Machine-learning estimates for real and hypothetical materials (not simulated directly):

ML-r2SCAN+U run on GeV2MoSe6 (Pmm2, No. 25) finished: G = 34.9 GPa